# Machine-learning estimates for possibly hypothetical materials (not simulated directly)

Calculations on AsSF (P21/m) with ML-r²SCAN yield a conduction-band effective mass of 0.77 mₑ.